Machine-learning estimates, not calculations

| compound | functional | remark | ideal work of separation (W_sep) [J/m^2] |
|---|---|---|---|
| P63/mcm Ti5Si3(10-10) on Fm-3m KI(100) | estimated r²SCAN+rVV10 | this method failed a lab check: work of separation | 0.54 |
| Cmcm CaTi2O4(001) on Pm-3n Mo3Ge(111) | estimated r²SCAN+rVV10 | - | 2.25 |